# ML estimates (not simulated directly)

NdEr3Ir8Pt4 (space group Pban, orthorhombic) was studied in ML-r²SCAN, where its plasma frequency equals 3.5 eV.
BaIrCuNi (space group R3m, rhombohedral) was studied in ML-r²SCAN, where its plasma frequency equals 3.2 eV.
AuIrO4 (space group P21/c) was studied in ML-r²SCAN+rVV10, from the Fermi surface, where its mean plasma frequency equals 1.5 eV.
Ca4Ta3Cr3Pt2Au16 (space group P4/mmm, tetragonal) was studied in ML-r²SCAN, where its plasma frequency equals 3.1 eV.
Within ML-r²SCAN, TiSiSnGeRu4 (space group C2, monoclinic) is found to have a plasma frequency of 1.8 eV.
Within ML-r²SCAN, La2ZnSn (space group Fm-3m, cubic) is found to have a plasma frequency of 3.1 eV.
Within ML-r²SCAN, Zr6Ti2AlCo3B8 (space group P3m1) is found to have a plasma frequency of 2.1 eV.
LaFeGe (space group P-1) was studied in ML-r²SCAN, where its plasma frequency equals 1.3 eV.